Source of all values: a machine-learned model estimating the named method's output, not calculations or measurements. Some random noise has been added.

Here the relaxed film-substrate work of separation for a film of Rh(111) on Si-ended X1 oxyorthosilicate-type La2SiO5(010) with 8.1 atoms/nm² of Mn at the interface (remark: this method failed a lab check: a work of adhesion's change between two substrates) is given by estimated r2SCAN+rVV10 as 1.6 J/m2.
Evaluating the binding energy (drop in energy from two distant neutral defects to one neutral pair) for W at an interstitial site immediately neighbouring Au at a site normally held by Si in SiGe, ordered as zinc blende (the real alloy is random) with estimated HSE06 gives about 1.29 eV.
Question: For BN (P63/mmc) containing the O_i defect and the Se_N substitutional defect as nearest neighbours (remark: all defects neutral), what is the pairwise binding energy in estimated HSE06? Answer: 5.5 eV.
Next is one Te atom in place of a host Si atom at the Si(111) face beneath a layer of MoNi4 (remark: an idealized interface), where estimated r2SCAN puts the segregation energy (energy change on moving the dopant from inside the semiconductor to its most stable interface site) at about -1.9 eV.
For the O_i defect located at the Si(111)/Al (fcc) boundary (remark: an idealized interface), the estimated r2SCAN segregation energy (minimum dopant energy over interface sites minus its energy within the semiconductor) is -1.6 eV.
If estimated HSE06 is used for SiGe, ordered as zinc blende (the real alloy is random) with Re substituting for Si sitting right next to one Mn atom in place of a host Ge atom, the resulting neutral-state binding energy is 2.09 eV.
The neutral complex binding energy that estimated HSE06 assigns to substitutional P on the Y site as a nearest neighbour of Se substituting for O in Y2O3 is 0.9 eV.
For a system consisting of an interface holding S at 0.67 monolayer coverage between Au(001) and OsO2(110) (rutile structure) (remark: not checked against measurements), the estimated r2SCAN relaxed separation energy per unit area is 0.7 J/m².
System: the Sc_i defect added to a vacancy decorated with one Se on adjacent substitutional sites in Si; functional: estimated HSE06; interstitial detachment energy (cost of moving the added interstitial far from the cluster, all species neutral): 3.2 eV.
The estimated r2SCAN functional places the interfacial segregation energy (energy at the preferred interface site, taking the semiconductor interior as zero) for the Mn_i defect at the interface between TiNi2Ga and Si(111) (remark: an idealized interface) at -1.19 eV.
With estimated HSE06, the stepwise interstitial binding energy for one Mn atom in an interstitial position held at a cluster of four Al substituted next to a vacancy in Si (Fd-3m) (remark: all defects neutral) is 2.53 eV.
[estimated r2SCAN+rVV10] The relaxed interfacial work of separation for the CuAu(101)/α-MoB-type MoB(112) stack with F at a dose of 1.3e15 cm^-2 between the layers (remark: this method has passed no lab check, and failed one on pairs that react) is about 0.8 J/m².
Within estimated HSE06, the neutral-state binding energy for the nearest-neighbour configuration of the Cr_Ge substitutional defect and the Pt interstitial in Ge comes to about 1.8 eV.
Our estimated HSE06 estimate of the neutral binding energy (referenced to the two isolated neutral defects, positive if pairing is favoured) for Cl substituting for C next to one La atom in place of a host Si atom in 3C-SiC is 2.90 eV.
The estimated HSE06 data give the incremental binding energy (separate cluster and interstitial minus the combined complex, all neutral) for the complex formed when an extra O atom between lattice sites joins a cluster of three Zn substituted next to a vacancy in silicon as 2.6 eV.
